Approximate values: calculated results with some random noise added.

For In migration by the interstitial mechanism in Sc2O3 (Ia-3, bixbyite, charge +1), the energy barrier for three-dimensional migration expected from approximate DFT-HSE06 is 1.01 eV.
Here the metastable transition level ε(-1/-2) measured from the VBM for a pair made of Ga on the Zr site and Y on the Zr site (GaZr–YZr) in monoclinic ZrO2 (#14) is given by approximate DFT-r2SCAN as about 0.2 eV.
Note on lead substituted for germanium or silicon at the interface of Si0.75Ge0.25 grown on Si(110) (1.19×10¹⁴ per cm²) (remark: the alloy is an ordered stand-in): band offset shift (Si0.75Ge0.25 − Si) with approximate DFT-r2SCAN is about 0.0 eV.
Approximate DFT-r2SCAN puts the solute–vacancy pair binding energy (negative = repulsive) for diffusion of Nb-site Ag via Nb vacancies in bcc Nb (#229) at about 0.27 eV.
Evaluating the rigid work of separation for single-layer InSe/Ta2Se with approximate r2SCAN+rVV10 gives about 0.02 J m⁻².
Checked the approximate DFT-HSE06 binding energy for E_F at midgap (positive = bound) for a pair made of N on the O site and Sn on the In site (NO–SnIn) in bixbyite In2O3 and got -0.4 eV.
Approximate r2SCAN (VASP, relaxed) | Se for Ge in plane 2 (site 3, with 1 Ti and 4 Ge as neighbours) at a contact of amorphous Ti0.50Ge0.50 on Ge, sample 1 | Φ_Bn shift | about -0.26 eV
Question: For the SnSe/SnSe2 vdW heterojunction (remark: unreliable, as it has next to no gap; this method failed a lab check: barrier for holes), what is the ΔE_v (SnSe2 relative to SnSe) in approximate r2SCAN+rVV10 with HSE06 band edges? Answer: about -1.22 eV.
This section concerns C migration by the interstitial mechanism in GaP (F-43m, zinc-blende, charge +2), whose energy barrier for three-dimensional migration in approximate DFT-HSE06 is about 1.50 eV.
Density functional theory with approximate DFT-HSE06 puts the binding energy for neutral defects (positive = bound) for a pair made of As on the Si site and interstitial F (As_Si–F_i) in α-quartz SiO2 (#154) (remark: F_i can rearrange into a lower defect) at about 4.16 eV.
Next is a pair made of Ca on the Al site and Si on the Al site (CaAl–SiAl) in alpha-Al2O3 (#167) (remark: some electrons of Ca_Al–Si_Al(-4) may be the host's own; the host may rearrange around Ca_Al–Si_Al(-4)), where approximate DFT-HSE06 puts the metastable transition level ε(-3/-4) measured down from the CBM at about 0.03 eV.
Question: For a pair made of La on the Sr site and a Sr monovacancy (LaSr–VSr) in tetragonal SrTiO3 (remark: sensitive to the host's soft mode; the perfect host can distort, which the reference lacks; the host may rearrange around v_Sr(0)), what is the binding energy for neutral defects (positive = bound) in approximate DFT-HSE06? Answer: about 2.46 eV.
Property: transition level ε(+1/0) measured from the VBM; system: O on N's site next to Zn on Al's site in wurtzite AlN (P63mc); approximate DFT-r2SCAN value: about 0.01 eV.
We consider interstitial Co diffusion in rutile SnO2 (#136, q=+3) (remark: At the highest saddle the closed shell isn't the lowest electronic state; If the spin changes on the way, to 2 unpaired electrons, the barrier in r2SCAN could be as low as 1.11 eV; If the spin changes on the way, to 2 unpaired electrons, the barrier in HSE06 could be as low as 0.92 eV; If the spin changes on the way, to 4 unpaired electrons, the barrier in r2SCAN in the smaller cell could be as low as 1.18 eV), for which the approximate DFT-HSE06 migration energy barrier along the [0 0 1] direction is 2.2 eV.
With the approximate r2SCAN+rVV10 functional, the work of separation for P63/mmc Mg(0001) on P4/mmm MnPt(101) works out to about 2.88 J m⁻².
Within approximate DFT-r2SCAN, the three-dimensional diffusion barrier (upper limit) for diffusion of Ti-site Nb via Ti vacancies in hcp Ti (#194) comes to about 0.8 eV.
